ML estimates:

We ran ML-r²SCAN+rVV10 with HSE06 band edges on Cm InGa3N4(010) [wurtzite (11-20)] on Pa-3 MgSe2(100) and found that its valence band step from MgSe2 to InGa3N4 is -0.73 eV.

When F-43m GaAs(100)/I-42m Cu2CdGeSe4(001) is calculated with ML-r²SCAN+rVV10 with HSE06 band edges, the valence band step from Cu2CdGeSe4 to GaAs is 0.99 eV.

When Pm-3m CsHgF3(110) on P4/nmm BaHCl(001) is calculated with ML-r²SCAN+rVV10 with HSE06 band edges, the valence band step from BaHCl to CsHgF3 is -1.15 eV.

We ran ML-r²SCAN+rVV10 with HSE06 band edges on Cccm SrGa2Te4(010)/P-3m1 HfS2(0001) and found that its valence band step from HfS2 to SrGa2Te4 is 1.67 eV.